A fitted model's guesses.

Y2Al9GaN12 (P-1) | ML-HSE06+D3 | ΔE$_{f}$ -1.43 eV atom⁻¹
Al$_{2}$O$_{3}$ covered by Mg$_{3}$Cr, with 2 O/nm² at the interface | ML-DFT (r2SCAN) (remark: a learned potential made the glass) | unrelaxed work of separation 2.16 J m⁻²
orthorhombic Ag2 S4 Si1 Zn1 (Pmn2$_{1}$, No. 31), aluminum incorporated on the zinc sublattice, in the growth environment that most promotes this defect | ML-r2SCAN with HSE06 band edges (remark: further charges may be stable) | defect formation energy E^f for a mid-gap Fermi level 0.71 eV
c-BN(001) contacted by NbNi$_{3}$ | ML-DFT (r2SCAN) | areal energy density of the interface 3.89 J m⁻²
orthorhombic Al2 Co3 Ge3 Pd5 Sb2 (Cmcm, No. 63) | ML-DFT (r2SCAN) | plasma frequency ω$_{p}$ 3.71 eV
rhombohedral Pd1 Sc8 Y3 (R3m, No. 160) | ML-DFT (r2SCAN) | ΔE$_{f}$ -0.10 eV atom⁻¹
La0.5Y0.5Al0.75In0.25O3/Ba0.5Pb0.5SnO3 on CaTiO3(001) | an ML model of a dielectric-dependent hybrid + SOC (remark: this method failed a lab check) | valence-band offset (La$_{0.5}$Y$_{0.5}$Al$_{0.75}$In$_{0.25}$O$_{3}$ minus Ba$_{0.5}$Pb$_{0.5}$SnO$_{3}$) -0.48 eV
tetragonal Mn4 Ta3 Ti1 (P4/mmm, No. 123) | ML-DFT (r2SCAN) | predicted energy band gap 0.00 eV
hexagonal B4 V1 Y1 (P6/mmm, No. 191) | ML-DFT-PBEsol | resistivity ρ at 300 K 10.3 μΩ-cm
orthorhombic Ir1 O4 Ta1 (P2$_{1}$2$_{1}$2, No. 18) | ML-r2SCANh | ε$_{inf}$ 6.90
cubic P3 Pd1 (Im$\bar{3}$, No. 204) | ML-DFT (r2SCAN) | resistivity ρ at 300 K 94 μΩ-cm
Cr(110)/LiCl(001) | ML-r2SCAN+rVV10 with HSE06 band edges | electron injection barrier 2.98 eV
monoclinic Br2 Cl4 Hf1 K2 (C2/m, No. 12) | ML-r2SCAN+rVV10 | electron effective mass 2.14 mₑ
Sr$_{3}$V$_{2}$O$_{8}$(0001) [R$\bar{3}$m] contacted by YB$_{2}$(10$\bar{1}$0) [P6/mmm] | ML-r2SCAN+rVV10 with HSE06 band edges (remark: this method failed a lab check) | electron injection barrier 0.69 eV
RuAl$_{2}$(101) [Fddd]/MoTe$_{2}$(0001) [P6$_{3}$/mmc] interface | ML-r2SCAN+rVV10 (remark: this method failed a lab check) | ideal work of separation (W$_{sep}$) 0.78 J m⁻²
tetragonal Cr2 S4 Y1 (P4$_{2}$/m, No. 84) | ML-DFT (r2SCAN) | modulus of rigidity 39.9 GPa
Li4Sb3NbO12 (R3), at 300 K | ML-DFT (r2SCAN) | isotope-pure lattice thermal conductivity (LTC) 8.7 W m-1 K-1
KZrO2(IO3)2·H2O (P212121) | ML-DFT (r2SCAN) | electron effective mass 5.6 mₑ
monoclinic Ca2 Ge1 O5 Pb1 (P2$_{1}$, No. 4), neutral oxygen monovacancy, O-rich chemical potentials | ML-DFT (r2SCAN) | formation energy E$_{f}$ 3.72 eV
rhombohedral Pt2 Y3(13$\bar{4}$1) slab (R$\bar{3}$, No. 148) | ML-DFT (r2SCAN) | surface energy σ 1.13 J m⁻²
CaCdO2 (Pmc21), F on O's site, in the growth that favours it most | ML-r2SCAN+rVV10 with HSE06 band edges (remark: further charges may be stable) | defect formation energy E^f for a mid-gap Fermi level -0.49 eV
CdS(10$\bar{1}$0) contacted by Hf$_{4}$CuSi$_{4}$ | ML-r2SCAN with HSE06 band edges (remark: this method failed a lab check) | electron injection barrier 0.09 eV
BaTbCuO2(BO3) (P4bm) | ML-hybrid DFT (HSE06) | ε$_{inf}$ 3.95
CuInSe$_{2}$(101) [I$\bar{4}$2d] deposited on CuAlSe$_{2}$(101) [I$\bar{4}$2d] | ML-r2SCAN+rVV10 with HSE06 band edges | valence-band offset (CuInSe$_{2}$ minus CuAlSe$_{2}$) 0.29 eV